amorphous As48Si40Se12 by ML-r²SCAN+D3 (remark: a learned potential made the glass) → predicted energy gap excluding band tails 1.61 eV
a-Te41Ge31As17Ga11 by ML-r²SCAN+D3 (remark: a learned potential made the glass) → predicted energy gap excluding band tails 1.09 eV
a-Se50Te37Sb9Ge4 by ML-hybrid DFT (HSE06) (remark: a learned potential made the glass) → predicted energy gap excluding band tails 1.43 eV
a-Ta2O5-SiO2 (molar ratio 48.1:51.9) by ML-DFT (r2SCAN) (remark: a learned potential made the glass) → predicted band gap including tail states 3.84 eV